Properties predicted by machine learning for materials that may not exist (not simulated directly)

With ML-r2SCAN+rVV10, we obtain for tetragonal TiCdAg2Te4 in I-42m an average linear thermal expansion coefficient at 300 K of 4.9 10⁻⁶/K.